Compound & Space group & Method & States at the Fermi level [per eV per atom] \\
\hline
Ta$_{2}$Rh$_{3}$Si$_{3}$ & Ibam, No. 72 & ML-r2SCAN meta-GGA & 0.481 \\